These calculated values have been blurred a little, so none is exact

Within approximate HSE06, the nearest-neighbour configuration of a single Sn atom replacing Si and Zn occupying one Si site in c-Si is found to have a binding energy (attraction positive) for Sn_Si(0) + Zn_Si(0) → Sn_Si–Zn_Si(0) of 0.47 eV.

Substitutional Be on the Si sublattice next to an O atom at an interstitial site in 4H-SiC (P63mc) was studied in approximate HSE06 (remark: Be_Si–O_i can rearrange into a lower defect), where its binding energy with pair and constituents neutral equals 2.57 eV.

The Al_Hf-C_O pair in Hf0.5Zr0.5O2 in hafnia's polar orthorhombic form, with Hf and Zr in alternate (001) planes was studied in approximate HSE06 (remark: the host may rearrange around C_O(+4)), where its binding energy (attraction positive) for Al_Hf(-1) + C_O(+4) → Al_Hf–C_O(+3) equals 2.8 eV.

The nearest-neighbour pair of Sc occupying one Hf site and the Li interstitial in monoclinic HfO2 was studied in approximate HSE06 (remark: some electrons of Sc_Hf–Li_i(-1) may be the host's own), where its reaction energy gain for Sc_Hf(-1) + Li_i(0) → Sc_Hf–Li_i(-1) equals 0.79 eV.